A fitted model's guesses for materials that may not exist.

Crystal & Symmetry & System & Theory & Diffusion energy barrier [eV] \\
\hline
B$_2$BeCaO$_5$ & Cmc2$_1$ & migration of the Ca vacancy, ion charge: 2, path: the easiest & ML-HSE06 on a learned potential's paths & 2.24 \\
cubic double perovskite strontium nickel molybdate & - & migration of the Sr vacancy, ion charge: 2, path: the easiest & ML-r2SCAN+U on a learned potential's paths & 3.49 \\
N$_5$Sc$_2$TaZr & P1 & migration of the Zr vacancy, ion charge: 3, path: the easiest & ML-HSE06 on a learned potential's paths & 2.82 \\
YScSe3 & Pnma & Y migration by the vacancy mechanism, charge: 2, path: the easiest & ML-r2SCAN on a learned potential's paths & 1.57 \\
LiNbO3 & R3c & Li migration by the interstitial mechanism, charge: 1, path: the easiest & ML-r2SCAN on a learned potential's paths & 0.77 \\
Sn$_4$Ti$_2$Zr & I4/mmm & migration of the Sn vacancy, path: the easiest & ML-r2SCAN on a learned potential's paths & 0.52 \\
GeSe$_4$Te & P$\bar{1}$ & Se interstitial migration, path: the easiest & ML-HSE06 on a learned potential's paths & 0.52 \\
germanium & I4$_1$/amd & migration of the Ge vacancy, path: the easiest & ML-r2SCAN on a learned potential's paths & 0.21 \\
GaP$_2$Sc & I$\bar{4}$2d & Sc interstitial migration, ion charge: 3, path: the easiest & ML-HSE06 on a learned potential's paths & 0.82 \\
calcium oxide & Fm$\bar{3}$m & migration of the O vacancy, ion charge: -2, path: the easiest & ML-HSE06 on a learned potential's paths & 1.95 \\
LiO$_{31}$ScZr$_{15}$ & P1 & migration of the O vacancy, ion charge: -2, path: the easiest & ML-r2SCAN on a learned potential's paths & 1.28 \\
Al$_2$BiSe$_4$ & P4/nnc & Bi interstitial migration, ion charge: 1, path: the easiest & ML-HSE06 on a learned potential's paths & 0.64 \\